Output of a DFT surrogate for materials that may not exist.

At the ML-r²SCAN with HSE06 band edges level, a Tm atom occupying a Te lattice site (Tm_{Te}) in iron ditelluride (space group Pnnm) (in the growth that favours it most) (remark: further charges may be stable) shows an E_form at the VBM (q = 0) of 2.8 eV. According to ML-r²SCAN with HSE06 band edges, a Cr atom occupying a Ca lattice site (Cr_{Ca}) in calcium metaantimonate (space group P-31m) (in the growth that favours it most) (remark: further charges may be stable) has an E_form at the VBM (q = 0) of 1.5 eV. According to ML-r²SCAN+rVV10 with HSE06 band edges, C on S's site in GeS (space group Pnma) (in the growth that favours it most) (remark: further charges may be stable) has an E_form at the VBM (q = 0) of 3.1 eV. According to ML-r²SCAN with HSE06 band edges, the H interstitial (H_{i}) in zinc(II) oxide (space group P63mc) (in the growth that favours it most) (remark: further charges may be stable) has an E_form at the VBM (q = 0) of 1.8 eV. At the ML-r²SCAN with HSE06 band edges level, N on Ge's site in BaCu6Ge2S8 (space group Pbcm) (in the growth that favours it most) (remark: further charges may be stable) shows an E_form at the VBM (q = 0) of 3.4 eV. According to ML-r²SCAN+rVV10 with HSE06 band edges, a Se antisite on the S site (Se_{S}) in Ca6SeS5 (space group C2/m) (in the growth that favours it most) (remark: further charges may be stable) has an E_form at the VBM (q = 0) of 0.1 eV. According to ML-r²SCAN+rVV10 with HSE06 band edges, a Li atom occupying a Se lattice site (Li_{Se}) in NbCu2KSe4 (space group Ama2) (in the growth that favours it most) (remark: further charges may be stable) has an E_form at the VBM (q = 0) of 2.4 eV. At the ML-r²SCAN+rVV10 with HSE06 band edges level, a Sn antisite on the Se site (Sn_{Se}) in SnAs2Se4 (space group Cmcm) (in the growth that favours it most) (remark: further charges may be stable) shows an E_form at the VBM (q = 0) of 1.5 eV. According to ML-r²SCAN with HSE06 band edges, a F atom occupying a S lattice site (F_{S}) in Sn2Lu2S7 (space group Fd-3m) (in the growth that favours it most) (remark: further charges may be stable) has an E_form at the VBM (q = 0) of 0.9 eV. At the ML-r²SCAN with HSE06 band edges level, a Mg atom occupying a Cu lattice site (Mg_{Cu}) in copper cadmium germanium sulfide (space group Pmn21) (in the growth that favours it most) (remark: further charges may be stable) shows an E_form at the VBM (q = 0) of 1.4 eV. According to ML-r²SCAN+rVV10 with HSE06 band edges, a Nd atom occupying a Hg lattice site (Nd_{Hg}) in In4HgP4S (space group R3m) (in the growth that favours it most) (remark: further charges may be stable) has an E_form at the VBM (q = 0) of 1.9 eV. According to ML-r²SCAN+rVV10 with HSE06 band edges, an Al atom occupying a Cd lattice site (Al_{Cd}) in CdCu2SiTe4 (space group I-42m) (in the growth that favours it most) (remark: further charges may be stable) has an E_form at the VBM (q = 0) of 1.4 eV. According to ML-r²SCAN+rVV10 with HSE06 band edges, the H interstitial (H_{i}) in molybdenum ditelluride (space group R3m) (in the growth that favours it most) (remark: further charges may be stable) has an E_form at the VBM (q = 0) of 1.6 eV. At the ML-r²SCAN with HSE06 band edges level, a Ho atom occupying a Zn lattice site (Ho_{Zn}) in ZnSr2O3 (space group Pnma) (in the growth that favours it most) (remark: further charges may be stable) shows an E_form at the VBM (q = 0) of 2.7 eV. According to ML-r²SCAN+rVV10 with HSE06 band edges, Te on Sb's site in Sb2S3 (space group Pnma) (in the growth that favours it most) (remark: further charges may be stable) has an E_form at the VBM (q = 0) of 0.7 eV. According to ML-r²SCAN with HSE06 band edges, a N antisite on the Sc site (N_{Sc}) in Al2ScN3 (space group Cm) (in the growth that favours it most) (remark: further charges may be stable) has an E_form at the VBM (q = 0) of 7.2 eV. According to ML-r²SCAN with HSE06 band edges, a Se antisite on the Te site (Se_{Te}) in Ga2Cu2TeSe3 (space group C2) (in the growth that favours it most) (remark: further charges may be stable) has an E_form at the VBM (q = 0) of 0.0 eV. At the ML-r²SCAN with HSE06 band edges level, Zn on Te's site in MgZn3Te4 (space group P-43m) (in the growth that favours it most) (remark: further charges may be stable) shows an E_form at the VBM (q = 0) of 2.8 eV. According to ML-r²SCAN with HSE06 band edges, a S vacancy (V_{S}) in ZnCu2SiSe2S2 (space group C2) (in the growth that favours it most) (remark: further charges may be stable) has an E_form at the VBM (q = 0) of 2.1 eV. According to ML-r²SCAN with HSE06 band edges, a H vacancy (V_{H}) in MgHF13As2 (space group P21/c) (in the growth that favours it most) (remark: further charges may be stable) has an E_form at the VBM (q = 0) of 2.0 eV. At the ML-r²SCAN+rVV10 with HSE06 band edges level, a Zr atom occupying a Sn lattice site (Zr_{Sn}) in GeAu2SnSe4 (space group I222) (in the growth that favours it most) (remark: further charges may be stable) shows an E_form at the VBM (q = 0) of 1.7 eV. According to ML-r²SCAN+rVV10 with HSE06 band edges, an As antisite on the Al site (As_{Al}) in Al2InAs3 (space group Cc) (in the growth that favours it most) (remark: further charges may be stable) has an E_form at the VBM (q = 0) of 1.7 eV. According to ML-r²SCAN with HSE06 band edges, a Cl atom occupying an O lattice site (Cl_{O}) in yttrium orthophosphate (space group I41/amd) (in the growth that favours it most) (remark: further charges may be stable) has an E_form at the VBM (q = 0) of 4.0 eV.